compound  space group  case  method  remark  result
Zr55Ni26B19 amorphous alloy  -  -  ML-r2SCAN  a learned potential made the glass; the modulus is about 15% above a fully relaxed glass's  Young's modulus 98 GPa
Ag3Ca4Ba2As6O24  P312  T = 300 K  ML-r2SCAN  -  isotopically pure lattice thermal conductivity 1.19 W/(m K)
a-Ge36Te34Se30  -  -  ML-r2SCAN  a learned potential made the glass  static dielectric constant 17.2
Nb3In on SiGe(001)  -  -  ML-r2SCAN  -  interface energy 0.34 J/m²